Estimated by a model fitted to DFT

ML-estimated r2SCAN+rVV10 predicts that a film of fcc Rh(100) on hexagonal WC(10-11) has a work of separation of 5.39 J m⁻².
ML-estimated r2SCAN+rVV10 predicts that a film of orthorhombic FeSe2(101) on zircon-type TaBO4(110) has a work of separation of 0.29 J m⁻².
ML-estimated r2SCAN+rVV10 predicts that a film of δ-Ni2Si(100) on rhombohedral La2GeI2(0001) (remark: this method failed a lab check: work of separation) has a work of separation of 0.66 J m⁻².
ML-estimated r2SCAN+rVV10 gives a film of MAX-phase Ti2AlN(0001) on trigonal SrMg2N2(0001) (remark: this method failed a lab check: work of separation) a work of separation of 1.25 J m⁻².
ML-estimated r2SCAN+rVV10 gives a film of cubic MgAu(110) on cubic HoTl(111) a work of separation of 1.73 J m⁻².
ML-estimated r2SCAN+rVV10 gives a film of cubic Yb(100) on monoclinic Sc2Si2O7(110) (remark: this method failed a lab check: work of separation) a work of separation of 0.98 J m⁻².
ML-estimated r2SCAN+rVV10 predicts that a film of cubic PtAl(110) on body-centered tetragonal In(001) has a work of separation of 2.23 J m⁻².
ML-estimated r2SCAN+rVV10 predicts that a film of fcc Pt(100) on orthorhombic Ir2Si(001) has a work of separation of 4.13 J m⁻².
ML-estimated r2SCAN+rVV10 gives a film of bcc Li(110) on tetragonal BaSrTi2O6(110) [perovskite (100)] (remark: this method failed a lab check: work of separation) a work of separation of 1.83 J m⁻².
ML-estimated r2SCAN+rVV10 predicts that a film of tetragonal InGaP2(100) [zincblende (110)] on orthorhombic Sr2Ta2O7(010) has a work of separation of 0.85 J m⁻².
ML-estimated r2SCAN+rVV10 gives Fd-3m LaMg2(110) on P6222 CrSi2(10-10) (remark: this method failed a lab check: work of separation) a work of separation of 3.1 J m⁻².
ML-estimated r2SCAN+rVV10 predicts that a film of cubic BaO(100) on cubic KCl(100) has a work of separation of 0.25 J m⁻².
ML-estimated r2SCAN+rVV10 predicts that a film of monoclinic TaSe3(10-2) on orthorhombic Sr3GeO(100) (remark: this method failed a lab check: work of separation) has a work of separation of 1.41 J m⁻².
ML-estimated r2SCAN+rVV10 predicts that Re(0001)/Sr-terminated SrHfO3(010) (remark: this method failed a lab check: a work of adhesion's change between two substrates) has a work of separation of 0.98 J m⁻².
ML-estimated r2SCAN+rVV10 gives I4/m Zr5Te4(110) on Fd-3m LaRu2(100) a work of separation of 1.85 J m⁻².
ML-estimated r2SCAN+rVV10 gives a film of fcc Ag(110) on monoclinic Cu2GeSe3(010) (remark: this method failed a lab check: work of separation) a work of separation of 1.22 J m⁻².
ML-estimated r2SCAN+rVV10 predicts that a film of orthorhombic RuP2(101) on tetragonal Pb2ZrTiO6(110) [perovskite (100)] has a work of separation of 1.6 J m⁻².
ML-estimated r2SCAN+rVV10 gives P213 CoSi(111) on Fm-3m Ca(111) a work of separation of 2.63 J m⁻².
ML-estimated r2SCAN+rVV10 gives a film of pyrite-type PdAs2(111) on orthorhombic TiGe2(001) a work of separation of 2.36 J m⁻².
ML-estimated r2SCAN+rVV10 predicts that a film of orthorhombic V2B3(111) on orthorhombic Nb3B4(001) has a work of separation of 4.23 J m⁻².
ML-estimated r2SCAN+rVV10 predicts that a film of L12 HfIr3(100) on tetragonal Ti5Te4(100) has a work of separation of 2.76 J m⁻².
ML-estimated r2SCAN+rVV10 predicts that CuZn(110)/RhSi(110) (remark: this method has passed no lab check, and failed one on pairs that react) has a work of separation of 2.58 J m⁻².
ML-estimated r2SCAN+rVV10 gives Mg(0001)/AlPO4(10−12) (remark: this method failed a lab check: a work of adhesion's change between two substrates) a work of separation of 0.69 J m⁻².
ML-estimated r2SCAN+rVV10 predicts that P212121 BaGeO3(001) on C2/c Ta2O5(100) has a work of separation of 0.89 J m⁻².
ML-estimated r2SCAN+rVV10 predicts that a film of cubic TiIr3(100) on tetragonal SnO(001) (remark: this method failed a lab check: work of separation) has a work of separation of 2.61 J m⁻².
ML-estimated r2SCAN+rVV10 gives V(110)/NiGe(111) (remark: this method has passed no lab check, and failed one on pairs that react) a work of separation of 4.03 J m⁻².
ML-estimated r2SCAN+rVV10 gives a film of cubic YMg(100) on fcc Rh(111) a work of separation of 4.13 J m⁻².
ML-estimated r2SCAN+rVV10 predicts that Ta(110) on YVO4(100) (zircon structure) (remark: this method failed a lab check: a work of adhesion's change between two substrates) has a work of separation of 1.76 J m⁻².
ML-estimated r2SCAN+rVV10 predicts that Pm-3n W(100) on R-3m Cs2O(0001) (remark: this method failed a lab check: work of separation) has a work of separation of 0.61 J m⁻².
ML-estimated r2SCAN+rVV10 predicts that a film of α2-Ti3Al(10-10) on tetragonal ZrH2(101) has a work of separation of 2.99 J m⁻².
ML-estimated r2SCAN+rVV10 gives a film of orthorhombic Bi2TeO6(110) on α-B6O(10-11) a work of separation of 3.66 J m⁻².
ML-estimated r2SCAN+rVV10 predicts that I4/mcm CuAl2(101) on C2/m Sc2Si2O7(010) (remark: this method failed a lab check: work of separation) has a work of separation of 1.28 J m⁻².